Q: What does ML-r2SCAN+rVV10 give for monoclinic Mn2H3Pb6Se2Br9(20-1) [P21/m, no. 11]?
A: The ionization energy is 5.80 eV.

Task: estimate the ML-r2SCAN+rVV10 result for tetragonal Tl2HgS2(110) [I4/mmm, no. 139].
Answer: ionization energy 4.79 eV

Task: estimate the ML-r2SCAN+rVV10 result for monoclinic BiSc3Se6(101) [P21/m, no. 11].
Answer: ionization energy 5.39 eV

Q: What does ML-r2SCAN+rVV10 give for tetragonal CsAgSe2(100) [P4/mbm, no. 127]?
A: The ionization energy is 5.08 eV.